A fitted model's guesses for possibly hypothetical materials (not simulated directly).

[ML-r2SCAN+rVV10 with HSE06 band edges] LiGaO₂(100) (β-NaFeO2 type) with a Ni(001) overlayer: φBn = 1.8 eV
[ML-r2SCAN+rVV10 with HSE06 band edges] SrO(110) (rock salt type) with an Au(111) overlayer: φBn = 2.5 eV
[ML-r2SCAN+rVV10 with HSE06 band edges] BaO(110) (rock salt type) with an Os(0001) overlayer: φBn = 0.9 eV
[ML-r2SCAN+rVV10 with HSE06 band edges] HfSiO₄(101) (zircon type) with an Os(0001) overlayer: φBn = 4.0 eV